formula  space group  theory  result
Nb4Se5  I4/m  ML-r2SCAN, quasi-harmonic to first order  mean linear thermal expansion coefficient at 300 K from r2SCAN 10.4 ppm/K
vanadium monosulfide  P63/mmc  ML-r2SCAN, quasi-harmonic to first order  mean linear thermal expansion coefficient at 300 K from r2SCAN 10.0 ppm/K
LaAuSb  P63/mmc  ML-r2SCAN+rVV10  direction-averaged coefficient of linear thermal expansion (CLTE) at 300 K 12.3 ppm/K
La2BiS  R-3m  ML-r2SCAN, quasi-harmonic to first order  mean linear thermal expansion coefficient at 300 K from r2SCAN 11.4 ppm/K
Na6EuPd2F15  R-3m  ML-DFT (r2SCAN)  direction-averaged coefficient of linear thermal expansion (CLTE) at 300 K 24.4 ppm/K
Cs5SnP3  P21/c  ML-r2SCAN+rVV10  direction-averaged coefficient of linear thermal expansion (CLTE) at 300 K 26.2 ppm/K
Sr2CdP2  Cmc21  ML-r2SCAN, quasi-harmonic to first order  mean linear thermal expansion coefficient at 300 K from r2SCAN 13.4 ppm/K
Ag2Cr3TaS8  P1  ML-r2SCAN+rVV10  direction-averaged coefficient of linear thermal expansion (CLTE) at 300 K 8.1 ppm/K
Mg2InAsTe2  P63mc  ML-r2SCAN+rVV10  direction-averaged coefficient of linear thermal expansion (CLTE) at 300 K 4.8 ppm/K
ScAu2  Cmcm  ML-DFT (r2SCAN)  direction-averaged coefficient of linear thermal expansion (CLTE) at 300 K 13.7 ppm/K
SrTa2N5  Pnma  ML-r2SCAN, quasi-harmonic to first order  mean linear thermal expansion coefficient at 300 K from r2SCAN 7.0 ppm/K
Ba3As14  R-3m  ML-r2SCAN, quasi-harmonic to first order  mean linear thermal expansion coefficient at 300 K from r2SCAN 17.8 ppm/K
Ba2Cl3F13  P1  ML-r2SCAN, quasi-harmonic to first order  mean linear thermal expansion coefficient at 300 K from r2SCAN 29.0 ppm/K
Y4Si2Pd  C2  ML-r2SCAN, quasi-harmonic to first order  mean linear thermal expansion coefficient at 300 K from r2SCAN 11.0 ppm/K
AcSi2  P42/mmc  ML-r2SCAN, quasi-harmonic to first order  mean linear thermal expansion coefficient at 300 K from r2SCAN 14.1 ppm/K
Sr6Mg23Bi  Fm-3m  ML-r2SCAN, quasi-harmonic to first order  mean linear thermal expansion coefficient at 300 K from r2SCAN 19.3 ppm/K
CaTa3O6  Immm  ML-DFT (r2SCAN)  direction-averaged coefficient of linear thermal expansion (CLTE) at 300 K 6.0 ppm/K
AgBiSnS4  Imma  ML-r2SCAN, quasi-harmonic to first order  mean linear thermal expansion coefficient at 300 K from r2SCAN 10.3 ppm/K
Ti10V3In3  P-62m  ML-r2SCAN, quasi-harmonic to first order  mean linear thermal expansion coefficient at 300 K from r2SCAN 9.4 ppm/K
Fe5Ge3  I4/mcm  ML-DFT (r2SCAN)  direction-averaged coefficient of linear thermal expansion (CLTE) at 300 K 16.8 ppm/K
YZr3N4  C2/m  ML-r2SCAN, quasi-harmonic to first order  mean linear thermal expansion coefficient at 300 K from r2SCAN 7.0 ppm/K
BaAl2SiTe6  P1  ML-r2SCAN, quasi-harmonic to first order  mean linear thermal expansion coefficient at 300 K from r2SCAN 14.8 ppm/K
HfNiGe  Pnma  ML-r2SCAN, quasi-harmonic to first order  mean linear thermal expansion coefficient at 300 K from r2SCAN 9.3 ppm/K
Ce5Si4  P41212  ML-r2SCAN, quasi-harmonic to first order  mean linear thermal expansion coefficient at 300 K from r2SCAN 10.4 ppm/K